Machine-learning estimates, not calculations

1. V₃B₂(201) deposited on Ta₂Se(001): surrogate r2SCAN+rVV10 work of separation 1.28 J m⁻²
2. YAg(111) deposited on Sc₅Si₃(0001): surrogate r2SCAN+rVV10 work of separation 2.17 J m⁻²
3. Pm-3m RbCaF3(100) on Fm-3m LiF(100): surrogate r2SCAN+rVV10 work of separation 0.45 J m⁻²
4. nickel nitride (10-11) deposited on LiPd(0001): surrogate r2SCAN+rVV10 work of separation 3.03 J m⁻²